Estimates for ideal, clean interfaces

According to ML-estimated r2SCAN+rVV10, tetragonal Fe₂B(101)/B2 ThTe(110) has a work per unit area to separate the interface into two free surfaces of 2.8 J m-2.
According to ML-estimated r2SCAN+rVV10, TaN(10-10) [P-6m2]/hexagonal ScB₂(11-20) has a work per unit area to separate the interface into two free surfaces of 2.6 J m-2.
According to ML-estimated r2SCAN+rVV10, P-3m1 BaMg2Bi2(10-11) on I-42d CuAlS2(101) has a work per unit area to separate the interface into two free surfaces of 0.6 J m-2.
According to ML-estimated r2SCAN+rVV10, Cmcm YSi(111) on Fm-3m CaF2(110) (remark: this method failed a lab check: work of separation) has a work per unit area to separate the interface into two free surfaces of 0.8 J m-2.
At the ML-estimated r2SCAN+rVV10 level, tetragonal BiOBr(001)/cubic Li₂S(110) shows a work per unit area to separate the interface into two free surfaces of 0.3 J m-2.
At the ML-estimated r2SCAN+rVV10 level, tetragonal BiOBr(001)/orthorhombic ScAlN₂(100) [wurtzite (11-20)] shows a work per unit area to separate the interface into two free surfaces of 0.7 J m-2.
According to ML-estimated r2SCAN+rVV10, I4/mmm NbGa3(001) on I4/m Nb5Te4(110) has a work per unit area to separate the interface into two free surfaces of 1.3 J m-2.
According to ML-estimated r2SCAN+rVV10, tetragonal Mn₂Au(001)/cubic CsBr(100) (remark: this method failed a lab check: work of separation) has a work per unit area to separate the interface into two free surfaces of 0.4 J m-2.
According to ML-estimated r2SCAN+rVV10, MAX-phase Zr₂InN(0001)/hexagonal MoN(11-20) has a work per unit area to separate the interface into two free surfaces of 4.5 J m-2.
At the ML-estimated r2SCAN+rVV10 level, monoclinic Bi₂In₄S₉(100)/rhombohedral BaTiO₃(11-20) shows a work per unit area to separate the interface into two free surfaces of 0.7 J m-2.
According to ML-estimated r2SCAN+rVV10, La(111)/rutile-structured OsO₂(101) (remark: this method has passed no lab check, and failed one on pairs that react) has a reversible work per unit area to separate the interface into two free surfaces of 4.4 J m-2.
At the ML-estimated r2SCAN+rVV10 level, cubic TiC(100)/cubic RbHgF₃(100) (remark: this method failed a lab check: work of separation) shows a work per unit area to separate the interface into two free surfaces of 2.1 J m-2.